Output of a DFT surrogate for possibly hypothetical materials.

Within ML-PBEsol, BiHgAs (R3m, rhombohedral) is found to have a bulk modulus of 23.0 GPa.
Within ML-HSE06+SOC, the GaSb/In0.0625Al0.875Ga0.0625As0.8125Sb0.1875 heterojunction grown on InP(001) (remark: this method failed a lab check) is found to have a conduction-band edge of In0.0625Al0.875Ga0.0625As0.8125Sb0.1875 above that of GaSb of -0.15 eV.
Within an ML model of a dielectric-dependent hybrid+SOC, the Bi0.5Y0.5LuO3/KNbO3 heterojunction grown on LaScO3(001) (remark: this method failed a lab check) is found to have a valence-band edge of Y0.5Bi0.5LuO3 above that of KNbO3 of 0.81 eV.
Li2In3SbO8 (P4332) was studied in ML-r2SCAN, where its electronic contribution to the dielectric constant from r2SCAN equals 3.57.